Machine-learning estimates, not calculations

{"formula": "cubic Pd (100)/orthorhombic Na₂S₅ (011)", "xc": "ML-predicted r2SCAN+rVV10", "remark": "this method failed a lab check: work of separation", "work of separation [J/m²]": 1.57}
{"formula": "cubic Pd₃Sn (100)/trigonal MgO₂H₂ (0001)", "xc": "ML-predicted r2SCAN+rVV10", "remark": "this method failed a lab check: work of separation", "work of separation [J/m²]": 0.63}
{"formula": "Pm-3m MgPd(110) on Pm-3m PdCu3(100)", "xc": "ML-predicted r2SCAN+rVV10", "work of separation [J/m²]": 2.86}
{"formula": "orthorhombic Ge₂ON₂ (100)/orthorhombic Sr₂Ta₂O₇ (010)", "xc": "ML-predicted r2SCAN+rVV10", "work of separation [J/m²]": 0.86}
{"formula": "CuZn(110) on Sb2O3(100) (valentinite structure)", "xc": "ML-predicted r2SCAN+rVV10", "remark": "this method failed a lab check: a work of adhesion's change between two substrates", "work of separation [J/m²]": 0.28}
{"formula": "Pm-3m PdCu3(110) on P4/mmm CoPt(100)", "xc": "ML-predicted r2SCAN+rVV10", "work of separation [J/m²]": 4.49}
{"formula": "P63/mmc Tc(0001) on Fddd TiSi2(010)", "xc": "ML-predicted r2SCAN+rVV10", "work of separation [J/m²]": 4.45}
{"formula": "Sr (111)/WSi-terminated W₅Si₃ (110) (W5Si3 structure)", "xc": "ML-predicted r2SCAN+rVV10", "remark": "this method has passed no lab check, and failed one on pairs that react", "work of separation [J/m²]": 2.06}